Properties predicted by machine learning for possibly hypothetical materials (not simulated directly).

ML-HSE06 + spin-orbit coupling run on In0.375Ga0.625Sb/ZnTe on In0.375Ga0.625Sb(110) (remark: this method failed a lab check) finished: CBO (second layer − the first layer) = 0.67 eV
ML-HSE06 + spin-orbit coupling run on GaAsP (P content 50%)/ZnCdS (Zn content 62.5%) heterostructure, strained to GaP (001) (remark: this method failed a lab check) finished: CBO (second layer − the first layer) = -0.42 eV
ML-HSE06 + spin-orbit coupling run on Al0.25Ga0.75As0.75Sb0.25/SiGe (Ge content 21.875%) heterostructure, strained to Si0.75Ge0.25 (001) (remark: this method failed a lab check) finished: CBO (second layer − the first layer) = -0.37 eV
ML-HSE06 + spin-orbit coupling run on InAlP (In content 75%)/In0.6875Al0.1875Ga0.125As heterostructure, strained to GaAs0.75Sb0.25 (001) (remark: this method failed a lab check) finished: CBO (second layer − the first layer) = -0.53 eV
ML-HSE06 + spin-orbit coupling run on InAsP (P content 6.25%)/GaAsSb (Sb content 87.5%) heterostructure, strained to GaSb (001) (remark: this method failed a lab check) finished: CBO (second layer − the first layer) = 0.68 eV
ML-HSE06 + spin-orbit coupling run on InAsSb (Sb content 25%)/AlGaSb (Al content 37.5%) heterostructure, strained to GaSb (110) (remark: this method failed a lab check) finished: CBO (second layer − the first layer) = 1.14 eV
ML-HSE06 + spin-orbit coupling run on In0.4375Al0.375Ga0.1875As/ZnMgSe (Zn content 31.25%) heterostructure, strained to InP (001) (remark: this method failed a lab check) finished: CBO (second layer − the first layer) = 0.43 eV
ML-HSE06 + spin-orbit coupling run on Si0.8125Ge0.1875/Si0.09375Ge0.90625 on In0.375Ga0.625As(001) (remark: this method failed a lab check) finished: CBO (second layer − the first layer) = 0.47 eV
ML-HSE06 + spin-orbit coupling run on HgCdS (Hg content 43.75%)/In0.375Al0.25Ga0.375As heterostructure, strained to InP (001) (remark: this method failed a lab check) finished: CBO (second layer − the first layer) = 0.64 eV
ML-HSE06 + spin-orbit coupling run on InGaAs (In content 50%)/Al0.5625Ga0.4375As0.6875P0.3125 heterostructure, strained to InP (110) (remark: this method failed a lab check) finished: CBO (second layer − the first layer) = 0.55 eV
ML-HSE06 + spin-orbit coupling run on Al0.0625Ga0.9375As0.4375Sb0.5625/InAlAs (In content 37.5%) heterostructure, strained to InP (001) (remark: this method failed a lab check) finished: CBO (second layer − the first layer) = 0.11 eV
ML-HSE06 + spin-orbit coupling run on InGaP (In content 50%)/SiGe (Ge content 96.875%) heterostructure, strained to GaAs (110) (remark: this method failed a lab check) finished: CBO (second layer − the first layer) = -0.24 eV